Estimates for ideal, clean interfaces

* WSi2(001) on a TaB(010) substrate: estimated r²SCAN+rVV10 ideal work of separation (W_sep) 5.45 J/m^2
* TaRu(101) on a HfTe3(001) substrate: estimated r²SCAN+rVV10 ideal work of separation (W_sep) 1.75 J/m^2
* K2Te(110) on a LaLuO3(001) substrate: estimated r²SCAN+rVV10 ideal work of separation (W_sep) 0.83 J/m^2
* CaIr2P2(0001) on a rhombohedral MoS2(0001) substrate: estimated r²SCAN+rVV10 ideal work of separation (W_sep) 0.67 J/m^2
* P63/mmc V2GaC(0001) on Pnma Cs2S(100): estimated r²SCAN+rVV10 (remark: this method failed a lab check: work of separation) ideal work of separation (W_sep) 0.55 J/m^2
* PdAs2(110) on a LaPb3(110) substrate: estimated r²SCAN+rVV10 ideal work of separation (W_sep) 1.7 J/m^2
* CaTi2O4(001) on an AuSn4(110) substrate: estimated r²SCAN+rVV10 ideal work of separation (W_sep) 1.32 J/m^2
* MoB2(10-11) on a ZrSiSe(001) substrate: estimated r²SCAN+rVV10 ideal work of separation (W_sep) 1.72 J/m^2
* film of Sr(111) on NbC(001) (rock salt structure): estimated r²SCAN+rVV10 (remark: this method has passed no lab check, and failed one on pairs that react) separation work 1.44 J/m^2
* film of CuZn(110) on Si3N4(10−10) (β-silicon nitride structure): estimated r²SCAN+rVV10 (remark: this method failed its lab check) separation work 1.56 J/m^2
* Fm-3m Yb(111) on Pm-3m VTc(111): estimated r²SCAN+rVV10 ideal work of separation (W_sep) 2.84 J/m^2
* ScNiBi(110) on a NaBr(100) substrate: estimated r²SCAN+rVV10 ideal work of separation (W_sep) 0.44 J/m^2
* BaS(100) on a ZnGa2S4(100) substrate: estimated r²SCAN+rVV10 ideal work of separation (W_sep) 0.26 J/m^2
* P-6m2 TaN(10-11) on Pnma CaH2(011): estimated r²SCAN+rVV10 (remark: this method failed a lab check: work of separation) ideal work of separation (W_sep) 2.36 J/m^2
* Fe3Al2Si4(010) on a FeAl6(100) substrate: estimated r²SCAN+rVV10 ideal work of separation (W_sep) 2.89 J/m^2
* Zr3Al3C5(0001) on a Nd2O2S(0001) substrate: estimated r²SCAN+rVV10 (remark: this method failed a lab check: work of separation) ideal work of separation (W_sep) 1.57 J/m^2
* film of Be(0001) on B-terminated MoB2(0001) (rhombohedral MoB2 structure): estimated r²SCAN+rVV10 (remark: this method has passed no lab check, and failed one on pairs that react) separation work 2.92 J/m^2
* Pd2Si(10-10) on a RuO2(100) substrate: estimated r²SCAN+rVV10 ideal work of separation (W_sep) 2.26 J/m^2
* TbAs(100) on a LaB6(111) substrate: estimated r²SCAN+rVV10 ideal work of separation (W_sep) 1.08 J/m^2
* film of Pd(001) on Cu2O(111) (cuprite structure): estimated r²SCAN+rVV10 (remark: this method failed a lab check: a work of adhesion's change between two substrates) separation work 2.25 J/m^2
* BaCu2O2(100) on a cubic CdS(110) substrate: estimated r²SCAN+rVV10 ideal work of separation (W_sep) 0.82 J/m^2
* monoclinic Al2O3(100) on a BaMoO4(001) substrate: estimated r²SCAN+rVV10 ideal work of separation (W_sep) 0.83 J/m^2
* TaN(10-11) (P-62m) on an AgTcO4(001) substrate: estimated r²SCAN+rVV10 (remark: this method failed a lab check: work of separation) ideal work of separation (W_sep) 2.61 J/m^2
* B6O(0001) on a LaBr3(10-10) substrate: estimated r²SCAN+rVV10 ideal work of separation (W_sep) 0.48 J/m^2
* AlInP2(100) [zincblende (110)] on a B6P(01-12) substrate: estimated r²SCAN+rVV10 ideal work of separation (W_sep) 1.8 J/m^2
* Fm-3m Cu(110) on Cmcm YGe3(021): estimated r²SCAN+rVV10 ideal work of separation (W_sep) 2.58 J/m^2
* Tl(0001) on ZnTiO3(10−14) (ilmenite structure): estimated r²SCAN+rVV10 (remark: this method failed a lab check: a work of adhesion's change between two substrates) separation work 0.59 J/m^2
* hexagonal Co(10-10) on a SrPd5(10-10) substrate: estimated r²SCAN+rVV10 ideal work of separation (W_sep) 3.03 J/m^2
* LiTl(110) on a BiGaO3(100) substrate: estimated r²SCAN+rVV10 (remark: this method failed a lab check: work of separation) ideal work of separation (W_sep) 1.36 J/m^2
* TaB2(10-11) on a zinc-blende BN(110) substrate: estimated r²SCAN+rVV10 (remark: this method failed a lab check: work of separation) ideal work of separation (W_sep) 1.16 J/m^2
* Cmcm CaAg(010) on I41/amd GdVO4(110): estimated r²SCAN+rVV10 (remark: this method failed a lab check: work of separation) ideal work of separation (W_sep) 1.4 J/m^2
* YZn(111) on a LiPd(10-10) substrate: estimated r²SCAN+rVV10 ideal work of separation (W_sep) 3.08 J/m^2